A fitted model's guesses for real and hypothetical materials (not first-principles results).

a-ZrO2–Mn3Ba interface / ML-r2SCAN (remark: a learned potential made the glass; this method failed a lab check) / effective work function 3.55 eV
MgCdTeSe (space group R3m), F on Se's site, in the growth that favours it most / ML-r2SCAN+rVV10 with HSE06 band edges (remark: further charges may be stable) / energy of defect formation with the Fermi level at the gap centre 1.69 eV
InGeO3 (space group P-31m), H at an interstitial site (H_{i}) / ML-HSE06 (remark: further charges may be stable) / (0/+) level relative to the valence band maximum 2.79 eV
Ge9As11Sb28Te21S31 glass (at.%) / ML-HSE06 (remark: a learned potential made the glass) / estimated band gap E_g excluding band-tail states 1.71 eV
amorphous Si55H32N13 at 2.247 g/cm³ / ML-r2SCAN+rVV10 (remark: a learned potential made the glass) / Young's modulus 95 GPa
(001) Pd13P2 surface (space group P-1) / ML-r2SCAN / WF 4.89 eV
Sc2S3 (discandium trisulfide) (space group Pnma), (100) face, from the bulk band edges / ML-HSE06 / ionization potential (IP) 6.52 eV
KPt2 (space group Fd-3m), (100) surface / ML-r2SCAN / WF 3.27 eV